Machine-learning estimates for materials that may not exist (not first-principles results)

With ML-r2SCAN+rVV10 with HSE06 band edges, we obtain for Im-3m Nb(100) on Amm2 La4O4Se3(110) (remark: this method failed a lab check) an n-type Schottky barrier height of 0.38 eV. With ML-r2SCAN+rVV10 with HSE06 band edges, we obtain for ZrTe2 (0001) deposited on AlSe (0001) [P63/mmc] (remark: this method failed a lab check) an n-type Schottky barrier height of 1.25 eV. Calculations on I4/mmm In(101) on Fm-3m Ar(100) with ML-r2SCAN+rVV10 with HSE06 band edges (remark: this method failed a lab check) yield an n-type Schottky barrier height of 3.24 eV. Calculations on WC (10-10) deposited on Sr2Si (001) with ML-r2SCAN+rVV10 with HSE06 band edges (remark: this method failed a lab check) yield an n-type Schottky barrier height of 0.43 eV. With ML-r2SCAN+rVV10 with HSE06 band edges, we obtain for CoGe (100) deposited on ZrSe2 (0001) (remark: this method failed a lab check) an n-type Schottky barrier height of 0.17 eV. Calculations on CrSb (10-10) deposited on CuBSe2 (110) with ML-r2SCAN+rVV10 with HSE06 band edges (remark: this method failed a lab check) yield an n-type Schottky barrier height of 1.39 eV. With ML-r2SCAN+rVV10 with HSE06 band edges, we obtain for Pm-3m FeCo(110) on C2/m As2Te3(001) (remark: this method failed a lab check) an n-type Schottky barrier height of 0.10 eV. With ML-r2SCAN+rVV10 with HSE06 band edges, we obtain for Ru (10-10) deposited on Ga2AsP (100) [zincblende (110)] (remark: this method failed a lab check) an n-type Schottky barrier height of 0.87 eV.